ML-DFT-r2SCAN gives the (21-30) surface of LuAgSn (P63mc) a workfunction of 4.04 eV.
ML-r2SCAN+D3 gives non-crystalline germanium-tellurium (56 at.% Ge and 44 at.% Te) (remark: a learned potential made the glass) an estimated electronic gap not counting tail states of 1.00 eV.
ML-HSEsol predicts that KZnGaAs2 (No. 115) has a high-frequency dielectric constant ε_∞ of 9.1.
ML-r2SCAN with HSE06 band edges predicts that a ZrIr2/Si(100) Schottky contact, with segregated Zn (remark: this method failed a lab check) has a barrier height Φ_Bn of 0.49 eV.